{"formula": "NaTlS", "sg": "R3m", "case": "at 300 K", "xc": "ML-r2SCAN+rVV10", "κph ∥ c [W m⁻¹ K⁻¹]": 0.79}
{"formula": "orthorhombic InCd2TlP2Se2", "sg": "Aea2", "case": "300 K", "xc": "ML-r2SCAN+rVV10", "κph ∥ c [W m⁻¹ K⁻¹]": 2.56}
{"formula": "AlBiI6", "sg": "Cc", "case": "at 300 K", "xc": "ML-r2SCAN+rVV10", "κph ∥ c [W m⁻¹ K⁻¹]": 0.319}
{"formula": "monoclinic Cr4Na3K7As2Se15", "sg": "P21", "case": "300 K", "xc": "ML-r2SCAN+rVV10", "κph ∥ c [W m⁻¹ K⁻¹]": 0.40}
{"formula": "monoclinic SmRbP4O12", "sg": "C2/c", "case": "300 K", "xc": "ML-r2SCAN meta-GGA", "κph ∥ c [W m⁻¹ K⁻¹]": 1.27}
{"formula": "hexagonal PtCaH6", "sg": "P63mc", "case": "300 K", "xc": "ML-r2SCAN meta-GGA", "κph ∥ c [W m⁻¹ K⁻¹]": 3.03}
{"formula": "rhombohedral V2Cd2BaO8", "sg": "R-3", "case": "300 K", "xc": "ML-r2SCAN meta-GGA", "κph ∥ c [W m⁻¹ K⁻¹]": 1.35}
{"formula": "trigonal PdLaSbO6", "sg": "P312", "case": "300 K", "xc": "ML-r2SCAN+U", "κph ∥ c [W m⁻¹ K⁻¹]": 6.6}
{"formula": "triclinic RhGa7O12", "sg": "P-1", "case": "300 K", "xc": "ML-r2SCAN meta-GGA", "κph ∥ c [W m⁻¹ K⁻¹]": 12.5}
{"formula": "tetragonal BeGe2B2O8", "sg": "I41/acd", "case": "300 K", "xc": "ML-r2SCAN meta-GGA", "κph ∥ c [W m⁻¹ K⁻¹]": 20.7}
{"formula": "orthorhombic MgCa2SbAs", "sg": "Cmc21", "case": "300 K", "xc": "ML-r2SCAN+rVV10", "κph ∥ c [W m⁻¹ K⁻¹]": 2.66}
{"formula": "Ba3MgSi2O8", "sg": "C2/c", "case": "at 300 K", "xc": "ML-r2SCAN meta-GGA", "κph ∥ c [W m⁻¹ K⁻¹]": 1.92}
{"formula": "orthorhombic CrBa4AsO8", "sg": "Cmmm", "case": "300 K", "xc": "ML-r2SCAN+U", "κph ∥ c [W m⁻¹ K⁻¹]": 4.7}
{"formula": "NaSr3Fe(PO4)3F", "sg": "P-3", "case": "at 300 K", "xc": "ML-r2SCAN meta-GGA", "κph ∥ c [W m⁻¹ K⁻¹]": 1.41}
{"formula": "ThV2CoS7", "sg": "R-3", "case": "at 300 K", "xc": "ML-r2SCAN meta-GGA", "κph ∥ c [W m⁻¹ K⁻¹]": 1.76}
{"formula": "orthorhombic TiSnSrO5", "sg": "Pmn21", "case": "300 K", "xc": "ML-r2SCAN meta-GGA", "κph ∥ c [W m⁻¹ K⁻¹]": 2.46}
{"formula": "rhombohedral SnPdF6", "sg": "R-3", "case": "300 K", "xc": "ML-r2SCAN meta-GGA", "κph ∥ c [W m⁻¹ K⁻¹]": 6.8}
{"formula": "M-fergusonite dysprosium tantalate", "case": "300 K", "xc": "ML-r2SCAN meta-GGA", "κph ∥ c [W m⁻¹ K⁻¹]": 6.7}
{"formula": "MnRuTiO6", "sg": "P21/m", "case": "at 300 K", "xc": "ML-r2SCAN+U", "κph ∥ c [W m⁻¹ K⁻¹]": 10.1}
{"formula": "monoclinic Ga2MgF8", "sg": "C2/m", "case": "300 K", "xc": "ML-r2SCAN meta-GGA", "κph ∥ c [W m⁻¹ K⁻¹]": 5.2}
{"formula": "rhombohedral CdLaSbS", "sg": "R-3m", "case": "300 K", "xc": "ML-r2SCAN+rVV10", "κph ∥ c [W m⁻¹ K⁻¹]": 1.54}
{"formula": "rhombohedral GeCaF6", "sg": "R-3", "case": "300 K", "xc": "ML-r2SCAN+U", "κph ∥ c [W m⁻¹ K⁻¹]": 2.30}
{"formula": "orthorhombic indium arsenate", "sg": "Pnc2", "case": "300 K", "xc": "ML-r2SCAN meta-GGA", "κph ∥ c [W m⁻¹ K⁻¹]": 7.9}
{"formula": "orthorhombic SnMnLa2O7", "sg": "Imma", "case": "300 K", "xc": "ML-r2SCAN+U", "κph ∥ c [W m⁻¹ K⁻¹]": 4.2}